Surrogate-model predictions for real and hypothetical materials (not calculations):

Task: estimate the ML-HSE06 hybrid DFT result for a-SiScON (31.7 at.% Si, 2.8 at.% Sc, 61.6 at.% O and 3.9 at.% N) (remark: a learned potential made the glass).
Answer: estimated energy gap including band tails 5.23 eV

Task: estimate the ML-HSE06 + SOC result for GaAs0.125P0.875/Zn0.25Mg0.75Se on GaAs(110) (remark: this method failed a lab check).
Answer: hole barrier from GaAs0.125P0.875 into Zn0.25Mg0.75Se 1.22 eV

Task: estimate the ML-r2SCAN meta-GGA result for Ba4TiZn2Ga2Fe14 (No. 164).
Answer: G-modulus 25.6 GPa

Task: estimate the ML-r²SCAN and r²SCAN+rVV10 result for YTeF (No. 12).
Answer: clamped-ion dielectric permittivity ε(∞) 5.73

Task: estimate the ML-r²SCAN+D3 result for a-Se-Sb-As-Ge (24 at.% Sb, 21 at.% As and 16 at.% Ge, balance Se) (remark: a learned potential made the glass).
Answer: formation energy -0.05 eV/atom

Q: What does ML-r2SCAN meta-GGA give for the (011) surface of Rb3Ga4 (Immm)?
A: The WF is 1.97 eV.

Q: What does ML-r2SCAN meta-GGA give for caesium hexafluorogermanate (Cs2GeF6) (No. 225) (remark: without LO-TO splitting)?
A: The ω_max(Γ) is 602 cm-1.

Q: What does ML-r²SCAN+rVV10 give for ML HfSe2 supported on Tl (10-10)?
A: The Wad (unrelaxed) is 0.48 J/m².